Machine-learning estimates, not calculations

formula, space group, system, method, remark, result
hafnium oxide (HfO2), No. 29, Ta–Ti complex (Ta_Hf–Ti_Hf), estimated HSE06 hybrid DFT, shallow levels aren't counted, trap depth Ec − Et (6−/7−) 0.03 eV
HZO (HfZrO4), No. 7, "Ge–W complex (Ge_Hf–W_Hf), ordered alloy structure", estimated HSE06 hybrid DFT, shallow levels aren't counted, trap depth Ec − Et (0/2−) 1.36 eV
alpha-quartz silica, -, Re–F complex (Re_Si–F_i), ML-estimated HSE06 hybrid DFT, shallow levels aren't counted, trap depth Ec − Et (−/2−) 0.5 eV